Re(0001) on HfO2(001) (tetragonal zirconia structure) | ML-r2SCAN+rVV10 (remark: this method failed a lab check) | work of adhesion (at most twice the metal's surface energy): 1.58 J/m²